Estimates for ideal, clean interfaces

Compound & Method & Interfacial work of separation [J m-2] \\
\hline
Fm-3m RbH(110) on I-42d CuInTe2(110) & ML-r²SCAN+rVV10 & 1.01 \\
tetragonal Cu$_{2}$CdSnTe$_{4}$(001)/tetragonal Cu$_{2}$ZnSiTe$_{4}$(001) interface & ML-r²SCAN+rVV10 & 0.63 \\